Approximate values: calculated results with some random noise added.

Question: For a nearest-neighbor Be_Ga–v_Ga pair in GaSb (remark: at or just beyond a band edge in HSE06), what is the charge-state transition level (4-/3-) referenced to the VBM in approximate r²SCAN? Answer: 0.65 eV.
We report the approximate HSE06 charge-state transition level (+/3+) referenced to the VBM for Cl on S's site next to a vacancy of S in zinc-blende ZnS (F-43m) as about 0.53 eV.
The short answer is that the approximate r²SCAN charge-state transition level (0/+) referenced to the VBM for a nearest-neighbor Ge_Si–O_C pair in 4H-SiC (P6_3mc) is 1.60 eV.
Q: What is the approximate HSE06 charge-state transition level (+/3+) referenced to the VBM for a nearest-neighbor v_O–H_i pair in beta-Ga2O3 (C2/m) (remark: the atom fills the vacancy)? A: about 2.2 eV.
Next is a nearest-neighbor Hf_Al–O_N pair in AlN, where approximate r²SCAN puts the charge-state transition level (-/0) referenced to the VBM at about 5.05 eV.
The value we adopt for the approximate r²SCAN charge-state transition level (3-/2-) referenced to the VBM of a nearest-neighbor N_O–Sr_Hf pair in HfO2 (Pca2_1) is about 1.71 eV.
The approximate HSE06 prediction for the charge-state transition level (2+/3+) referenced to the VBM of the v_Al defect in sapphire (Al2O3) (remark: v_Al(+3) can rearrange into a lower defect; the host may rearrange around v_Al(+3); v_Al(+2) can rearrange into a lower defect; the host may rearrange around v_Al(+2); v_Al can rearrange into a lower defect) is about 0.09 eV.
Based on approximate PBE0, the charge-state transition level (3-/2-) referenced to the VBM for Ta on Hf's site next to interstitial O in HfZrO4 (Pc, an ordered alloy) (remark: the host may rearrange around Ta_Hf–O_i(-3)) is estimated at about 5.18 eV.
